At the ML-HSE06 level, the (110) surface of Cs$_{2}$UO$_{2}$(BO$_{3}$) (Cmcm) (from the bulk band edges) shows an E$_{vac}$ − E$_{VBM}$ of 3.86 eV.
According to ML-r2SCAN and HSE06, La2TbTiO6 (P-62m) has a static k value of 22.9.
At the ML-r2SCAN with hybrid band edges level, the a-Si$_{0.6}$In$_{0.4}$O$_{1.8}$/Ge insulator-semiconductor interface (remark: a learned potential made the glass; this method failed a lab check) shows an electron injection barrier of 1.37 eV.
According to ML-r2SCAN, MoNiAs$_{2}$ (Immm) has a shear modulus μ of 86 GPa.
According to ML-r2SCAN, the (011) Mg$_{2}$Ag$_{4}$Sn surface (Immm) has a WF of 4.14 eV.
At the ML model of a dielectric-dependent hybrid + SOC level, the LaScO$_{3}$/SrZr$_{0.5}$Hf$_{0.5}$O$_{3}$ interface, (001) orientation, at the in-plane lattice constant of LaScO$_{3}$ (remark: this method failed a lab check) shows a valence band offset E$_{v}$(first layer) − E$_{v}$(second layer) of 0.54 eV.
According to ML-r2SCAN+rVV10, amorphous TaO$_{1.024}$N$_{0.984}$ (remark: a learned potential made the glass) has a ΔE$_{form}$ of -2.16 eV/atom.
At the ML-r2SCAN+rVV10 level, defect chalcopyrite ZnIn$_{2}$Te$_{4}$(100) covered by rhombohedral MgTiO$_{3}$(10$\bar{1}$4) (remark: this method failed a lab check) shows a work of separation of 0.25 J/m^2.
According to ML-r2SCAN, Mg8Ga2Ge (C2/m) has a shear modulus μ of 21.8 GPa.
At the ML-r2SCAN with HSE06 band edges level, interstitial tellurium in K$_{3}$AgTe$_{2}$ (Ibam) (at the chemical potential limit most favorable to the defect) (remark: further charges may be stable) shows a formation energy (E$_{F}$ = E$_{g}$/2) of 1.15 eV.
According to ML-HSE06 + SOC, the InAs$_{0.8125}$P$_{0.1875}$/AlAs$_{0.3125}$P$_{0.1875}$Sb$_{0.5}$ interface, (001) orientation, at the in-plane lattice constant of InP$_{0.75}$Sb$_{0.25}$ (remark: this method failed a lab check) has a valence band offset E$_{v}$(first layer) − E$_{v}$(second layer) of -0.06 eV.
According to ML-PBEsol, Hf$_{3}$Ga$_{3}$Te$_{15}$S$_{4}$ (Cmmm) has a shear modulus μ of 12.1 GPa.
At the ML-r2SCAN level, KVO$_{3}$ (R$\bar{3}$) (remark: without LO-TO splitting) shows a highest phonon wavenumber at q = 0 (without LO–TO splitting) of 830 cm⁻¹.
At the ML-r2SCAN level, CaZr$_{5}$Mo$_{5}$PbO$_{19}$ (P$\bar{1}$) shows a bulk elastic modulus of 164 GPa.
According to ML-r2SCAN+rVV10, amorphous 68Ta$_{2}$O$_{5}$–32Bi$_{2}$O$_{3}$ (mol%) (remark: a learned potential made the glass) has an elastic modulus of 75 GPa.
At the ML-r2SCAN+rVV10 level, P2MoO8 (Cmcm) shows a predicted band-gap energy of 1.24 eV.
According to ML-r2SCAN+rVV10, cubic ThN(100) covered by orthorhombic Bi$_{2}$S$_{3}$(100) (remark: this method failed a lab check) has a work of separation of 1.79 J/m^2.
At the ML-r2SCAN+rVV10 level, O$_{5}$Fe$_{2}$Mn$_{8}$Sn$_{2}$Si$_{3}$ (R$\bar{3}$m) shows a bulk elastic modulus of 100 GPa.
At the ML-r2SCAN+rVV10 level, amorphous Si$_{0.76}$Y$_{0.24}$O$_{0.96}$N$_{0.614}$ (remark: a learned potential made the glass) shows a density ρ of 3.40 g/cm³.
According to ML-r2SCAN+rVV10, Pd(001) deposited on N-terminated ε-TaN-structured TaN(11$\bar{2}$1) (remark: this method failed a lab check) has a work of separation of 3.25 J/m^2.
According to ML-r2SCAN, Pt$_{11}$Ga$_{5}$ (P2/m) has a plasma frequency ω$_{p}$ of 2.93 eV.
At the ML-r2SCAN+rVV10 level, amorphous 24.2Al$_{2}$O$_{3}$–49.7HfO$_{2}$–26.1SrO (mol%) (remark: a learned potential made the glass) shows an elastic modulus of 112 GPa.
According to ML-r2SCAN+U+rVV10, Rb$_{2}$MoBrCl$_{5}$ (I4mm) has an electron effective mass m* of 2.8 mₑ.
At the ML-r2SCAN+U and HSE06 level, LiSm$_{2}$U$_{2}$AgO$_{10}$ (Pm) shows a static k value of 16.7.
According to ML-r2SCAN, K3Mo2O7Cl (P63/mmc) (remark: without LO-TO splitting) has a highest phonon wavenumber at q = 0 (without LO–TO splitting) of 974 cm⁻¹.
At the ML-DD-RSH-CAM level, a chromium-on-aluminum substitution in ordered Ga$_{0.5}$Al$_{0.5}$Sb (R3m) (remark: further charges may be stable) shows an E(0/+) - E$_{VBM}$ of 0.01 eV.
At the ML-r2SCAN level, NaScP$_{2}$S$_{6}$ (Fdd2) shows an enthalpy of formation of -1.01 eV/atom.
According to ML-r2SCAN, Sc$_{7}$NbB$_{24}$O$_{48}$ (P1) has a hole effective mass of 21.8 mₑ.
At the ML model of a dielectric-dependent hybrid + SOC level, the La$_{0.5}$Bi$_{0.5}$InO$_{3}$/SrGeO$_{3}$ interface, (001) orientation, at the in-plane lattice constant of La$_{0.5}$Y$_{0.5}$ScO$_{3}$ (remark: this method failed a lab check) shows a valence band offset E$_{v}$(first layer) − E$_{v}$(second layer) of 0.58 eV.
At the ML-r2SCAN+U level, the (10-1) surface of BaY6PdO12 (P-1) shows a surface energy γ of 1.17 J/m^2.
At the ML-r2SCAN level, a La$_{3}$S$_{4}$/AlGaN$_{2}$(0001) stack shows a γ$_{int}$ of 1.31 J/m^2.
According to ML-r2SCAN with hybrid band edges, the a-B$_{0.8}$Hf$_{0.2}$O$_{1.6}$/SiGe insulator-semiconductor interface (remark: a learned potential made the glass; this method failed a lab check) has an electron injection barrier of 3.34 eV.